{"formula": "β-Al0.5Ga1.5O3/β-Al0.5In0.5GaO3 on β-Al0.5Ga1.5O3(010)", "xc": "an ML model of a dielectric-dependent hybrid with spin–orbit coupling", "remark": "this method failed a lab check", "valence-band edge of β-Al0.5Ga1.5O3 above that of β-Al0.5In0.5GaO3 [eV]": -0.19}
{"formula": "Ta-Ru compound TaRu3", "sg": "P-6m2", "case": "neutral Ta vacancy, Ta-rich growth conditions", "xc": "ML-DFT (r2SCAN)", "E_form [eV]": 2.67}